Surrogate-model predictions

In(101) on top of Sn-terminated Ti2SnC(0001) (211 MAX structure) by estimated r²SCAN+rVV10 (remark: this method has passed no lab check, and failed one on pairs that react) → interfacial cleavage energy 1.4 J/m²
BaZnF4(010)/ScF3(110) interface by estimated r²SCAN+rVV10 → work of separation (WoS) 0.8 J/m²
NbTe4(100)/Ag3PS4(100) interface by estimated r²SCAN+rVV10 (remark: this method failed a lab check: work of separation) → work of separation (WoS) 0.5 J/m²
Fm-3m Pd(100) on P4/mmm BaNb4O6(001) by estimated r²SCAN+rVV10 → work of separation (WoS) 2 J/m²
Cs(110)/TiIr3(110) interface by estimated r²SCAN+rVV10 → work of separation (WoS) 1.2 J/m²
Fm-3m Na2S(110) on Pn-3m Ag2O(110) by estimated r²SCAN+rVV10 → work of separation (WoS) 1.1 J/m²
hexagonal MoS2(0001)/Ac2O3(0001) interface by estimated r²SCAN+rVV10 → work of separation (WoS) 0.9 J/m²
Ir3Si(110)/Ru5Si3(110) interface by estimated r²SCAN+rVV10 → work of separation (WoS) 5.2 J/m²
CuSe2(010)/Ti5Te4(100) interface by estimated r²SCAN+rVV10 → work of separation (WoS) 1 J/m²
Pt2Si(101)/Er(10-11) interface by estimated r²SCAN+rVV10 → work of separation (WoS) 4 J/m²
α-W(110)/AgAlSe2(101) interface by estimated r²SCAN+rVV10 (remark: this method failed a lab check: work of separation) → work of separation (WoS) 2.1 J/m²
FeRh(100)/β-Co(100) interface by estimated r²SCAN+rVV10 → work of separation (WoS) 5.3 J/m²
MgAu(111)/Th(111) interface by estimated r²SCAN+rVV10 → work of separation (WoS) 2.5 J/m²
Pt2Ge(10-10)/AgTcO4(101) interface by estimated r²SCAN+rVV10 (remark: this method failed a lab check: work of separation) → work of separation (WoS) 1 J/m²
Ti3O(10-11)/V2AlC(0001) interface by estimated r²SCAN+rVV10 → work of separation (WoS) 4.2 J/m²
I4/mcm Pt3Ge(101) on P42/mnm MoO2(100) by estimated r²SCAN+rVV10 → work of separation (WoS) 1.4 J/m²